Estimates, from a fitted model

Columns: ML-estimated direct bandgap [eV]; ML-estimated static permittivity; ML-estimated energy of formation [eV/atom]; ML-estimated melting point [K]
K1.96S0.25Se0.75: 3.31, 6.0, -1.33, 1130
C3N6Sc2: 4.08, 10.1, -0.75, 1324
As3CaSi3 [Cm]: 1.37, 17.0, -0.43, 1263
potassium copper sulfide (KCuS2): 1.87, 9.3, -0.70, 810
lead tin telluride (PbSn6Te10): 0.38, 62, -0.27, 799
yttrium silver oxide (YAgO2): 4.41, 9.8, -2.53, 2044
gallium aluminum oxide (Ga1.94Al0.06O3): 5.21, 11.2, -2.30, 1909
Se4SiTl2Zn [Pmn21]: 1.97, 20.6, -0.57, 974
nickel chromium tungsten oxide (Ni0.79Cr0.21WO4): 2.79, 14.1, -2.01, 1681
Ba2I2O7: 4.73, 9.1, -1.63, 1146
As4HgIn4S: 0.56, 16.8, -0.29, 1116
GaP0.98Bi0.02: 2.26, 11.5, -0.50, 1565
Ge0.1Sn0.9Se: 0.93, 40.2, -0.43, 931
iridium indium phosphide (IrIn3P3): 1.26, 21.8, -0.44, 1310
K3InTe3 [C2/m]: 2.26, 8.2, -1.01, 931
gallium tin telluride (Ga6SnTe10): 1.23, 14.8, -0.47, 996
Cs2AgBiBr5.1I0.9: 2.51, 12.7, -1.22, 822
(BH3NH3)3Cu2I9 [P63/mmc]: 2.43, 5.3, -0.39, 520
Ba3Tb2SeO5: 3.61, 19.7, -3.28, 2091
indium telluride chloride: 2.70, 11.2, -0.80, 814
Ag2Br4Pd: 1.79, 8.5, -0.48, 627
C3F3O6Tb: 7.65, 5.6, -2.25, 704
NaBiI5Cl3: 2.08, 8.4, -0.68, 521
rubidium lead selenide (Rb4PbSe3): 2.39, 8.6, -1.10, 980